Compound, Space group, System, Method, Remark, Result
Al2ZnTe3, No. 12, -, ML-r2SCAN and r2SCAN+rVV10, -, low-frequency dielectric constant 8.6
NaSbO3/Na0.5K0.5NbO3 heterojunction on a (001) NdScO3 substrate, -, -, an ML model of a dielectric-dependent hybrid+SOC, this method failed a lab check, valence band discontinuity ΔE_v (positive if higher in the first layer) -0.59 eV
AlSb0.5As0.5/In0.1875Al0.8125As0.6875Sb0.3125 heterojunction on a (001) ZnTe substrate, -, -, ML-HSE06+SOC, this method failed a lab check, conduction band discontinuity ΔE_c (positive if higher in the second layer) 0.02 eV
amorphous Ge0.91Ti0.09O1.31N0.46, -, -, ML-r2SCAN, a learned potential made the glass, energy of formation per atom -1.72 eV/atom
Ta2GaC(0001) (P6_3/mmc)/BaZnO2(0001) (P3_121) Schottky contact, -, -, ML-r2SCAN+rVV10 with HSE06 band edges, this method failed a lab check, barrier height Φ_Bn 0.73 eV
Sr0.5Pb0.5Zr0.75Hf0.25O3/KNb0.5Ta0.5O3 heterojunction on a (001) Ca0.5Pb0.5ZrO3 substrate, -, -, an ML model of a dielectric-dependent hybrid+SOC, this method failed a lab check, conduction band discontinuity ΔE_c (positive if higher in the second layer) -1.76 eV
amorphous Zr37Se31S32, -, -, ML-r2SCAN+rVV10, a learned potential made the glass, material density 4.89 g/cc
Sn0.125Si0.875/AlAs heterojunction on a (001) GaSb substrate, -, -, ML-HSE06+SOC, this method failed a lab check, conduction band discontinuity ΔE_c (positive if higher in the second layer) 0.61 eV
Pnnm OsSb2(010) on Pmc21 AlInN2(010) [wurtzite (10-10)], -, -, ML-r2SCAN+rVV10, this method failed a lab check, W_sep 1.56 J/m²
Ta9TiZn2Te19, Pnnm, -, ML-r2SCAN+rVV10, -, enthalpy of formation -0.44 eV/atom
Ni3Cu4InSe7S, No. 160, -, ML-r2SCAN, -, predicted band gap 0.00 eV
IrGe(011) (Pnma)/Ga2O3(100) (C2/m), -, -, ML-r2SCAN+rVV10, this method failed a lab check, W_sep 0.68 J/m²
ScAgBaTe2Se, No. 63, "Ag vacancy migration, ion charge: 1, path: the easiest", ML-r2SCAN+rVV10 on a learned potential's paths, -, diffusion energy barrier 0.96 eV
iridium containing dissolved iodine at 500 kelvin, -, -, ML-r2SCAN, -, Gibbs energy of GB segregation -1.82 eV
sodium dititanate (Na2Ti2O5), No. 12, -, ML-r2SCAN, -, average electron effective mass 3.4 m_0
aluminum monosulfide (AlS), No. 190, (0001) facet, ML-r2SCAN+rVV10, -, ionization energy 6.20 eV
Al9Sn2, No. 14, "one aluminum and one tin atom with their lattice sites swapped, charge: 0", ML-r2SCAN, -, formation energy of a close antisite pair 0.16 eV
amorphous Ta24Ge71P5, -, -, ML-r2SCAN, a learned potential made the glass, ΔE_form 0.10 eV/atom
LaPdTl2, Cmcm, (010) surface, ML-r2SCAN, -, surface energy 0.70 J/m²
aluminum metaborate (AlB3O6), No. 4, -, ML-r2SCAN+rVV10, -, enthalpy of formation -2.70 eV/atom
(11-23)-oriented Tc4Ga6Nb2La3N surface, No. 148, -, ML-RPBE, -, adsorption energy of atomic sulfur at the GGA-RPBE level -2.53 eV
Zn5Rb2As4, No. 63, -, ML-DD-r2SCANH with spin-orbit coupling, -, predicted band gap 0.97 eV
Au3Y4LaSe4S8, No. 2, -, ML-r2SCAN, without LO-TO splitting, highest phonon wavenumber at q = 0 (without LO–TO splitting) 341 cm⁻¹
HgS, F-43m, F on S's site, ML-r2SCAN+rVV10 with HSE06 band edges, further charges may be stable, (+1/0) donor level above the valence band 0.38 eV